# Predictions of a model fitted to DFT for possibly hypothetical materials

According to ML-r²SCAN, a neutral Ca vacancy in Ca2Pt3Sn5 [Pnma] (Ca-rich) has a defect formation enthalpy ΔH_f of 2.60 eV.
At the ML-HSE06 level, Rb9La2Sc2P3Se18 [P-421c] shows an electronic dielectric constant of 4.44.
According to ML-r²SCAN, Sc3In on BeTe(001) has an areal energy density of the interface of -0.56 J/m2.
According to ML-r²SCAN, Sc2Ge2SeF13 [P-1] has an ε_∞ (r2SCAN) of 2.44.
At the ML-r²SCAN+rVV10 with HSE06 band edges level, Rh(111) on ZrSiO4(100) (zircon structure) shows a barrier height Φ_Bn of 2.47 eV.
At the ML-r²SCAN with HSE06 band edges level, the TiGa3/F-terminated diamond (100) contact (remark: this method failed a lab check) shows a barrier height Φ_Bn of 1.10 eV.
According to ML-r²SCAN, VRu2Pd [P4/mmm] has a plasma frequency of 5.93 eV.
According to ML-r²SCAN+rVV10, GaP (100) with a hexagonal GaN (11-20) overlayer, fit 2 (remark: this method failed a lab check) has a work of separation of 1.81 J/m2.
At the ML-r²SCAN+rVV10 with HSE06 band edges level, the β-W (100)/AlN (10-10) contact (remark: this method failed a lab check) shows a barrier height Φ_Bn of 2.56 eV.
At the ML model of a dielectric-dependent hybrid + SOC level, the BiGaO3/SrTiO3 heterojunction (substrate: NdGaO3(001)) (remark: this method failed a lab check) shows a barrier height for electrons going from BiGaO3 to SrTiO3 of -0.46 eV.
According to ML-r²SCAN+rVV10 with HSE06 band edges, Te_Na in NaPrTe2 (sodium praseodymium telluride) [Fd-3m] (in the growth limit that most favours this defect) (remark: further charges may be stable) has a defect formation enthalpy with the Fermi energy at midgap of 1.45 eV.
According to ML-r²SCAN+rVV10 with HSE06 band edges, Cs vacancy in CsSbSe3 [P21/c] (remark: further charges may be stable) has an acceptor level (1-/0) above E_v of 0.34 eV.
At the ML-HSE06 level, CuAlGeSiP4 [I-4] shows an estimated energy band gap of 1.41 eV.
According to ML-r²SCAN+rVV10, LuPdB4 (lutetium palladium boride) [Pbam] has a heat of formation of -0.56 eV per atom.
At the ML-r²SCAN level, GeAl2Se4 [I-4] shows an ε_∞ (r2SCAN) of 7.09.
At the ML-r²SCAN+rVV10 level, bilayer NbOCl2 (remark: this method failed a lab check) shows a work of separation of 0.218 J/m2.
According to ML-r²SCAN, intermetallic BaCa12 [I4/mmm] has a plasma frequency of 2.64 eV.
At the ML-r²SCAN level, the VPd2/SiGe (110) contact shows an areal energy density of the interface of -0.51 J/m2.
According to ML-r²SCAN+rVV10 with HSE06 band edges, monolayer ZrS2 on IrTe2 (remark: this method failed a lab check) has a barrier height Φ_Bn of 0.30 eV.
At the ML-r²SCAN level, V_Ga× in CaGa12O19 (calcium gallium oxide) [P63/mmc] (in the gallium-rich limit) shows a defect formation enthalpy ΔH_f of 8.30 eV.
At the ML-r²SCAN level, Y2Co9Si (yttrium cobalt silicide) [Immm] shows a modulus of rigidity (G) of 51 GPa.
According to ML-r²SCAN, Gd3Al2InO9 [P-1] has a mean linear CTE at 300 K of 7.5 ppm/°C.
At the ML-r²SCAN+rVV10 level, a-Zr0.62Y0.21La0.17O1.81 (remark: a learned potential made the glass) shows a ΔE_f of -3.74 eV per atom.
According to ML-r²SCAN, the Y2C/Si (100) contact, with interfacial In has an areal energy density of the interface of -0.38 J/m2.
According to ML-r²SCAN, a dilute Ir solute in In [I4/mmm] has a heat of solution ΔH_sol from the pure element of 0.75 eV.
According to ML-HSE06, Cs2WSe4 (cesium tungsten selenide) [Pnma] has an estimated energy band gap of 2.25 eV.
At the ML-r²SCAN+rVV10 level, CaZrO3 (001) covered by Zr (0001) (remark: this method failed a lab check) shows a work of separation of 2.15 J/m2.
According to ML-r²SCAN, Sr10Y2Al3In5O25 [P-3m1] has a hole effective mass m_p* of 2.42 m_e.
According to ML-r²SCAN+rVV10, monolayer WSSe (S side down) on TaN(110) has a W_ad (unrelaxed) of 1.47 J/m2.
At the ML-r²SCAN level, a neutral N vacancy in Mg2Re3N5 [P63/mmc] (N-rich) shows a defect formation enthalpy ΔH_f of 1.43 eV.
According to ML-r²SCAN, a (10-15) slab of K2SrO2 (potassium strontium oxide) [P-3m1] has a surface energy γ of 0.32 J/m2.
According to ML-r²SCAN, a (10-13) slab of WTe2 (tungsten telluride) [P63/mmc] has a surface energy γ of 0.40 J/m2.